Rough figures, taken from calculations and perturbed at random

We ran approximate HSE06 on substitutional Ge on the Si site immediately neighbouring a single Si atom replacing N in beta-Si3N4 (remark: some electrons of Ge_Si–Si_N(-3) may be the host's own; Ge_Si–Si_N can rearrange into a lower defect) and found that its binding energy (positive if they attract) (Fermi level at the conduction band's bottom) is 1.12 eV. When S_O with a neighbouring V_O [+2] in TiO2 (anatase) is calculated with approximate HSE06, the energy barrier for diffusion (excluding formation) (in all three dimensions) is 1.55 eV. When a complex of Mg replacing an In atom and Ti substituting for In in bixbyite In2O3 [Ia-3] is calculated with approximate HSE06 (remark: the host may rearrange around Mg_In–Ti_In(+2)), the +2/+1 charge-state transition energy above the VBM is 0.24 eV. We ran approximate HSE06 on a P vacancy beside a Sn_In substitution in zinc-blende InP and found that its transition level below conduction band (+2/0) is 0.24 eV. When F substituting for S with a single Se atom replacing S as its nearest neighbour in 2H-MoS2 [P63/mmc] is calculated with approximate HSE06 (remark: F_S–Se_S(0) has its parts in two layers), the stabilization energy of the pair in F_S(0) + Se_S(0) → F_S–Se_S(0) is -0.58 eV. We ran approximate HSE06 on the nearest-neighbour configuration of a single N atom replacing O and N substituting for O in periclase (MgO) and found that its ε(+3/+2) above the valence band maximum is 1.43 eV. We ran approximate HSE06 on F on O's site next to Y on Ge's site in alpha-quartz GeO2 [P3121] (remark: Y_Ge can rearrange into a lower defect) and found that its neutral complex dissociation energy is 4.53 eV. When a Ti_Hf substitution beside Si replacing a Hf atom in hafnon, HfSiO4 is calculated with approximate HSE06, the 0/-1 ionization level above the VBM is 3.29 eV. When a nearest-neighbor pair of interstitial Na and C on the O site in quartz (SiO2) [P3221] is calculated with approximate HSE06 (remark: C_O–Na_i(+3) may not be converged; the host may rearrange around C_O–Na_i(+3)), the pair binding energy (C_O(+2) + Na_i(+1) → C_O–Na_i(+3)) is -1.61 eV. When Sc substituting for Hf next to an extra, interstitial H atom in polar orthorhombic HfO2 is calculated with approximate HSE06, the binding energy (positive if they attract) (Fermi level at the conduction band's bottom) is 0 eV. When a complex of S on the N site and S substituting for N in wurtzite AlN [P63mc] is calculated with approximate HSE06, the +1/0 thermodynamic level (from VBM) is 4.88 eV. When S on Ge's site next to Sn on Ge's site in diamond-cubic Ge is calculated with approximate HSE06, the charge-neutral pair binding energy is 0.07 eV. When Hf in place of one Al atom next to a N atom occupying an O site in corundum (Al2O3) is calculated with approximate HSE06, the binding energy (positive if they attract) (Hf_Al(+1) + N_O(0) → Hf_Al–N_O(+1)) is 0.08 eV. We ran approximate r2SCAN on Co migration by the vacancy mechanism in Ni [Fm-3m] (fcc, on Ni's site, paired with a vacancy of Ni) and found that its migration barrier (in all three dimensions) is 1.03 eV. When the 1NN complex of C substituting for Si with one Al atom in place of a host Si atom in β-SiC is calculated with approximate HSE06, the complex binding energy for total charge -1 is -0.26 eV. We ran approximate r2SCAN on interstitially diffusing Zn, q = +2 in bixbyite Y2O3 and found that its rate-limiting migration barrier (in all three dimensions) is 0.93 eV.